Learned estimates of DFT results for materials that may not exist

elemental phosphorus (Cmce), Sn at infinite dilution
functional: ML-r²SCAN+rVV10
solution energy E_sol (elemental solute reference): 0.9 eV

CsCu2PSe4 (Pmn21)
functional: ML-HSE06
estimated bandgap energy: 1.9 eV

Sr4Mn4Cr5Pt (R-3)
functional: ML-r²SCAN
estimated bandgap energy: 0.0 eV

Nb2Pd3Se8 (Pbam), Ti(Nb), growth conditions giving the lowest defect formation energy
functional: ML-r²SCAN with HSE06 band edges
remark: further charges may be stable
E_form (EF at midgap): 0.4 eV

SrCaYTaO6 (Pmmn), (111) surface plane
functional: ML-r²SCAN
E_vac − E_VBM: 5.4 eV

1L-PtTe2/NbC(100)
functional: ML-r²SCAN+rVV10 with HSE06 band edges
remark: this method failed a lab check
n-type SBH: 0.5 eV

Mg5Mn2SO9 (P63mc)
functional: ML-r²SCAN+rVV10
estimated bandgap energy: 1.9 eV

non-crystalline germanium-silicon-selenium (32 at.% Ge, 17 at.% Si and 51 at.% Se)
functional: an ML model of a learned potential
volumetric mass density: 4.0 g cm⁻³

Y0.5Bi0.5ScO3/CaZrO3 on Ba0.5Pb0.5TiO3(001)
functional: an ML model of a dielectric-dependent hybrid + spin-orbit coupling
remark: this method failed a lab check
conduction band discontinuity ΔEc (positive if higher in CaZrO3): 0.6 eV

Tl2AuTaS4 (Fddd)
functional: ML-r²SCAN
electronic dielectric permittivity εel (r2SCAN meta-GGA): 6.5

La2Ti3Ge4 (Pnma)
functional: ML-GGA-PBEsol
estimated bandgap energy: 0.0 eV

amorphous Ag72Si28 oxide
functional: ML-r²SCAN+rVV10
remark: a learned potential made the glass
volumetric mass density: 5.9 g cm⁻³

1L-WSe2/Au(100)
functional: ML-r²SCAN+rVV10 with HSE06 band edges
remark: this method failed a lab check
n-type SBH: 0.9 eV

SrCaSi2F12 (P-42m)
functional: ML-r²SCAN+rVV10
estimated bandgap energy: 7.7 eV

Ca12Sn3Se5S10 (P1), for T = 300 K
functional: ML-r²SCAN
lattice thermal conductivity without isotope scattering: 2.2 W m-1 K-1

non-crystalline arsenic-antimony-tellurium (15 at.% As, 13 at.% Sb and 72 at.% Te)
functional: ML-r²SCAN+rVV10
remark: a learned potential made the glass
formation energy per atom: 0.1 eV atom⁻¹